a film of NbGe2 on O-terminated diamond(100) was studied in ML-DFT-r2SCAN, where its interface energy equals -1.77 J/m².

monolayer PtSe2 on IrTe2 was studied in ML-r2SCAN+rVV10 with HSE06 band edges (remark: this method failed a lab check), where its electron barrier equals 0.81 eV.

Within ML-DFT-r2SCAN, BaSnN2 (R-3m) is found to have a mean electron effective mass of 0.251 electron masses.

amorphous Ge24Sb20Si31Se25 was studied in ML-r2SCAN+rVV10 (remark: a learned potential made the glass), where its Young's modulus equals 48.0 GPa.

CuCo2Te4 (311) (Fd-3m) was studied in an ML model of the study of adsorption in HSE06+D4 (starting from r2SCAN's structures), where its adsorption energy of CO by HSE06+D4 equals -1.45 eV.

DyCoO3 (Pnma) was studied in ML-PBE0, where its static dielectric constant equals 14.6.

Within ML-DFT-r2SCAN, a-Hf16.5Al15.4B4.8O63.3 (remark: a learned potential made the glass) is found to have a static dielectric constant of 12.8.

Sr4ZnGa7Cu6Sn2 (P4/nmm) was studied in ML-DFT-r2SCAN, where its shear modulus equals 30.8 GPa.